Machine-learning estimates for materials that may not exist (not calculations).

With ML-DFT-r2SCAN, we obtain for Hf₃Nb₂In₃ [Immm, No. 71] a plasmonic quality −ε1/ε2 at 633 nm of 0.01.

Calculations on C₁₈H₁₅NO₂ [P1̄, No. 2] with ML-DFT-HSE06 yield a predicted band gap with spin-orbit coupling of 3.37 eV.

Calculations on Hg3MgSiN4 [Pnna] with ML-r2SCAN + spin-orbit coupling yield a r2SCAN gap with the coupling of 0.69 eV.

Calculations on PbInO(AsO₄) [C2/c, No. 15] with ML-DFT-r2SCAN yield an isochoric specific heat at 298 K of 0.322 J/(g K).